Neither calculated nor measured, every value below is a machine-learned model's estimate of what the named method would find. Some random noise has been added.

At the ML-estimated HSE06 level, the neutral-interstitial binding energy for one Na atom in an interstitial position bound to a cluster of two Zn substituted next to a vacancy in Si (Fd-3m) is about 2.7 eV.
Question: For the Ba-on-La substitution and Ni substituting for Al in adjacent positions in the rhombohedral LaAlO3 lattice, what is the binding energy (separated minus paired, all defects neutral) in ML-estimated HSE06? Answer: 0.5 eV.
Question: For the H_i defect and Sr on the Ge sublattice side by side in germanium, what is the binding energy (separated minus paired, all defects neutral) in ML-estimated HSE06? Answer: about 1.85 eV.
The ML-estimated r2SCAN number for the work of adhesion (energy per area to part the interface into relaxed surfaces, leaving the impurity where the energy is lower) of the Ga(010)/molybdenum disilicide-type WSi2(101) stack with O at a coverage of 1 ML between the layers (remark: not checked against measurements) is 1.0 J/m2.
Within the ML-estimated HSE06 approximation, the neutral binding energy (referenced to the two isolated neutral defects, positive if pairing is favoured) for the Li_i defect and Se at a site normally held by O on neighbouring sites in β-Ga2O3 takes the value -0.8 eV.
The value we adopt for the ML-estimated HSE06 stepwise interstitial binding energy of interstitial O trapped by a vacancy whose nearest neighbours include one N in germanium (remark: all defects neutral) is about 2.1 eV.
Note on one Pt atom in an interstitial position paired with substitutional Cl on the Sb site at nearest-neighbour distance in zinc-blende GaSb: pair binding energy (energy of the isolated neutral defects minus that of the neutral pair) with ML-estimated HSE06 is 1.3 eV.
ML-estimated r2SCAN+rVV10 predicts the relaxed separation work for the interface between Al3Sc(111) and 4H-type SiC(11-20) containing C at 8.4 atoms per nm² (remark: this method failed its lab check) to be 2.9 J/m2.
Note that the ML-estimated r2SCAN relaxed work of separation (impurity left on the energetically preferred surface) for a layer of Cr(110) on a substrate of Y2O3(110) (bixbyite structure) with H at an areal density of 6.3 nm^-2 sandwiched between them (remark: not checked against measurements) is about 0.9 J/m2.
This section concerns Pd(111) on rhombohedral MoB2-type MoB2(10-14) with Zr at an areal density of 14.3 nm^-2 between them (remark: this method has passed no lab check, and failed one on pairs that react), whose interfacial work of separation (both surfaces relaxed, impurity retained by the one that binds it more strongly) in ML-estimated r2SCAN+rVV10 is 4.96 J/m².
Q: What is the ML-estimated HSE06 pairing energy (isolated neutral defects minus neutral pair, positive if bound) for Si with Mg on a host lattice site sitting right next to Zr at an interstitial site? A: 2.3 eV.
Turning to the B_i defect located at the Si(001)/LaCu2 boundary (remark: an idealized interface), the ML-estimated r2SCAN segregation energy per dopant atom amounts to -4.13 eV.
Note on the Zn interstitial paired with Ge substituting for Zn at nearest-neighbour distance in wurtzite ZnO: pair binding energy (energy of the isolated neutral defects minus that of the neutral pair) with ML-estimated HSE06 is 0.1 eV.
In ML-estimated r2SCAN, the work of separation after relaxation associated with the Na(110)/LaAlO3(11-20) (rhombohedral perovskite structure) stack with an amount of P equivalent to 1 ML between the layers (remark: not checked against measurements) is 0.4 J/m2.
As for one vanadium atom in an interstitial position trapped by a vacant site bordered by one Zn in substitutional positions in germanium (remark: all defects neutral), the interstitial trapping energy with ML-estimated HSE06 comes out at 2.85 eV.
Based on ML-estimated HSE06, the complex binding energy (sum of the two neutral formation energies minus that of the neutral pair) for substitutional Pd on the Ge site in the first coordination shell of an interstitial vanadium atom in SiGe, ordered as zinc blende (the real alloy is random) is estimated at about 2.22 eV.
